Estimated by a model fitted to DFT

Cmcm Pd₃S(110) grown on Fm3̄m Ir₂P(110) / ML-predicted r2SCAN+rVV10 / work of separation 3.01 J/m²
Pm3̄n V₃Sn(110) grown on I4/mmm Pt₂Si(112) / ML-predicted r2SCAN+rVV10 / work of separation 4.86 J/m²
Pm3̄m VTc(110) grown on Pnma BeAl₂O₄(010) / ML-predicted r2SCAN+rVV10 (remark: this method failed a lab check: work of separation) / work of separation 1.62 J/m²
Fm-3m HoAs(100) on P4/nmm BiOI(001) / ML-predicted r2SCAN+rVV10 (remark: this method failed a lab check: work of separation) / work of separation 0.49 J/m²
P21/c HfO2(11-1) on Cmcm InI(010) / ML-predicted r2SCAN+rVV10 / work of separation 0.54 J/m²
I4₁md TaAs(103) grown on P6̄m2 WN(101̄0) / ML-predicted r2SCAN+rVV10 / work of separation 1.03 J/m²
P4̄m2 CdZnTe₂(100) [zincblende (110)] grown on R3̄m CuAlO₂(011̄2) / ML-predicted r2SCAN+rVV10 / work of separation 0.37 J/m²
P4/mmm CoPt(001) grown on P6₃/mmc Re(0001) / ML-predicted r2SCAN+rVV10 / work of separation 4.85 J/m²